Estimated by a model fitted to DFT

Crystal  Functional  Remark  Work of separation [J/m²]
cubic Nb3Pt (110) on top of trigonal Ti2O (0001)  surrogate r2SCAN+rVV10  -  4.98
film of Hf (0001) on HfN (001) (rock salt structure)  surrogate r2SCAN+rVV10  this method has passed no lab check, and failed one on pairs that react  2.97
P6/mmm CoSn(20-21) on Fm-3m Ni(111)  surrogate r2SCAN+rVV10  -  3.18
orthorhombic Y3Ge5 (011) on top of cubic Ni (100)  surrogate r2SCAN+rVV10  -  3.47
rhombohedral LiRhO2 (10-14) on top of cubic AlAs (110)  surrogate r2SCAN+rVV10  -  2.06
film of CuZn (110) on Ta2O5 (110) (B-type pentoxide structure)  surrogate r2SCAN+rVV10  this method failed a lab check: a work of adhesion's change between two substrates  0.93
Pm-3n V3Sb(111) on Pm-3n Mo3Ge(100)  surrogate r2SCAN+rVV10  -  4.77
hexagonal Lu (0001) on top of hexagonal AlB2 (10-11)  surrogate r2SCAN+rVV10  -  3.32
hexagonal GaN (11-20) on top of cubic ThO2 (110)  surrogate r2SCAN+rVV10  -  1.32
P42/mnm RuO2(101) on P6/mmm NdGa2(0001)  surrogate r2SCAN+rVV10  -  4.26
Fm-3m LaBi(100) on Cmcm InI(010)  surrogate r2SCAN+rVV10  this method failed a lab check: work of separation  0.66
F-43m ZnS(110) on Pnma SrTa2O6(001)  surrogate r2SCAN+rVV10  -  0.56